compound; space group; case; theory; remark; result
amorphous Al–Si–Zn–B–O (14.9 at.% Al, 13.8 at.% Si, 5 at.% Zn, 4.6 at.% B and 61.8 at.% O); -; -; ML-DFT (r2SCAN); a learned potential made the glass; static dielectric constant 6.17
LuNbO4; P2/c; N on O's site; ML-hybrid DFT (HSE06); further charges may be stable; transition level above valence band (+1/0) 1.84 eV
CsCaPO4; P21/m; -; ML-DFT (r2SCAN); -; mean electron effective mass 0.50 electron masses
Cd in the Pd matrix (T = 800 K); -; -; ML-DFT (r2SCAN); -; free energy of segregation to grain boundaries -0.14 eV